Rough figures, taken from calculations and perturbed at random.

Here the (+3/+2) triple donor level above the valence band for a defect pair of a N self-interstitial and a substitutional B impurity at the Ga site in wurtzite gallium mononitride (P63mc) is given by approximate r²SCAN as -0.73 eV.
For a system consisting of a defect pair of a substitutional C impurity at the N site and a substitutional B impurity at the Si site in β-trisilicon tetranitride, the approximate r²SCAN (-1/-2) double acceptor level above the valence band is 2.48 eV.
This section concerns a defect pair of an O self-interstitial and a substitutional In impurity at the Ga site in beta-gallium sesquioxide (C2/m) (remark: the host may rearrange around In_Ga–O_i(+2)), whose (+2/+1) double donor level above the valence band in approximate PBE0 is 0.7 eV.
Question: For a substitutional Be impurity at the Al site in α-aluminum(III) oxide, what is the (0/-1) acceptor level above the valence band in approximate HSE? Answer: 1.5 eV.
The table lists the approximate HSE (+2/+1) double donor level above the valence band for a defect pair of an Al vacancy and a substitutional Ge impurity at the Al site in wurtzite aluminium nitride (P63mc) as about -0.01 eV.
For a defect pair of a substitutional Ti impurity at the Ga site and a substitutional N impurity at the O site in beta-gallium sesquioxide (C2/m), the (+1/0) donor level above the valence band at the approximate PBE0 level of theory is about 2.14 eV.
According to approximate r²SCAN, the (-1/-2) double acceptor level above the valence band for a defect pair of a substitutional W impurity at the Hf site and a substitutional Ba impurity at the Hf site in monoclinic hafnium(IV) oxide (P21/c) equals 3.46 eV.
